Machine-learning estimates, not calculations

orthorhombic SiS2(100) on top of tetragonal CdAs2(110) by ML-r²SCAN+rVV10 -> interface separation energy 0.26 J m⁻²